ML estimates for real and hypothetical materials (not calculations):

ML-r2SCAN with HSE06 band edges run on cadmium beryllium sulfide Cd4BeS5 (space group I-4), point defect Li(Cd), in the growth that favours it most (remark: further charges may be stable) finished: E_form (E_F at midgap) = 0.21 eV
ML-HSE06 run on melt-quenched amorphous Ti0.3Mg0.3Si0.22La0.18Ox (remark: a learned potential made the glass) finished: predicted electronic gap counting tail states = 4.69 eV
ML-r2SCAN+rVV10 run on 2L-Cu2Br(OH)3 (remark: this method failed a lab check) finished: work of adhesion (W_ad) = 0.668 J m⁻²
ML-r2SCAN, quasi-harmonic to first order run on Ru7Y2 (space group P-31m) finished: direction-averaged linear expansion coefficient α_L(300 K) computed with the r2SCAN functional = 8.0 10⁻⁶/K
ML-r2SCAN+rVV10 run on CsKPuBr5 (space group C2/c) finished: conduction-band effective mass = 21.8 mₑ
an ML model of a dielectric-dependent hybrid + spin-orbit coupling run on junction between AgTaO3 and PbSnO3 (substrate: BaTiO3(001)) (remark: this method failed a lab check) finished: hole barrier from AgTaO3 into PbSnO3 = 0.06 eV
ML-r2SCAN run on amorphous SiO2/HfO2 interface modified by an oxide layer of 50 at.% Ba and 50 at.% Ta on a cation basis (remark: a learned potential made the glass; this method failed a lab check; the HfO2 is largely crystalline) finished: threshold voltage shift = -0.784 V
ML-r2SCAN run on Cd/a-ZrO2 gate stack (remark: a learned potential made the glass; this method failed a lab check) finished: effective work function of the metal on the dielectric = 3.86 eV
ML-r2SCAN+rVV10 with HSE06 band edges run on monolayer SnS2 on Al(100) (remark: this method failed a lab check) finished: electron injection barrier = 0.71 eV
ML-r2SCAN with HSE06 band edges run on Lu2Ge2O7 (space group Fd-3m), point defect O(i), in the growth that favours it most (remark: further charges may be stable) finished: E_form (E_F at midgap) = 3.43 eV
ML-HSE06 run on barium thorium indium phosphide BaThInP3 (space group Cmcm), point defect P(i) (remark: further charges may be stable) finished: (-/0) acceptor level above the valence band = 0.90 eV
ML-r2SCAN with HSE06 band edges run on NbAu2/AlGaN2(0001) (remark: this method failed a lab check) finished: electron injection barrier = 1.21 eV